## ErSi on O-terminated diamond(110)
ML-r2SCAN results
areal energy density of the interface: -3.43 J m-2

## VNi2 on an AlGaSb2 (110) substrate
ML-r2SCAN results
areal energy density of the interface: 0.67 J m-2

## LaPt2 on AlSb(001)
ML-r2SCAN results
areal energy density of the interface: 0.00 J m-2

## HfGe2 on CdSe(000-1)
ML-r2SCAN results
areal energy density of the interface: -0.47 J m-2

## iridium monosilicide on an O-terminated diamond (111) substrate
ML-r2SCAN results
areal energy density of the interface: -3.49 J m-2

## trivanadium silicide on a 6H-SiC (0001) substrate
ML-r2SCAN results
areal energy density of the interface: 2.06 J m-2

## YS on Si(001)
ML-r2SCAN results
areal energy density of the interface: 0.73 J m-2

## pentatitanium trisilicide on an AlGaN2 (000-1) substrate
ML-r2SCAN results
areal energy density of the interface: 0.27 J m-2

## Zr5Ge3 on Si(111)
ML-r2SCAN results
areal energy density of the interface: 0.52 J m-2

## molybdenum on an AlGaN2 (10-10) substrate
ML-r2SCAN results
areal energy density of the interface: 2.15 J m-2

## Hf3Si2 on a Cd2SeTe (110) substrate
ML-r2SCAN results
areal energy density of the interface: 0.61 J m-2

## ditungsten boride on a N-terminated diamond (100) substrate
ML-r2SCAN results
areal energy density of the interface: 3.66 J m-2

## yttrium diboride on a zinc sulfide (110) substrate
ML-r2SCAN results
areal energy density of the interface: -0.07 J m-2

## nickel germanide on a gallium arsenide (110) substrate
ML-r2SCAN results
areal energy density of the interface: 1.13 J m-2

## tantalum nitride on an InGaP2 (001) substrate
ML-r2SCAN results
areal energy density of the interface: -0.43 J m-2

## hafnium diboride on a boron arsenide (110) substrate
ML-r2SCAN results
areal energy density of the interface: 2.30 J m-2